Surrogate-model predictions

diamond cubic silicon [Fd3̄m], interstitial iron atom neighboring an interstitial sodium atom (Feᵢ–Naᵢ) by surrogate HSE06 -> binding energy Eb (neutral defects, positive = bound) 0.15 eV
orthorhombic hafnium oxide [Pca2₁], iron at the hafnium position neighboring iodine at the oxygen position (FeHf–IO) by ML-predicted HSE06 -> binding energy Eb ((Fe_Hf–I_O)× formed from Fe_Hf′ + I_O•, positive = bound) 1.11 eV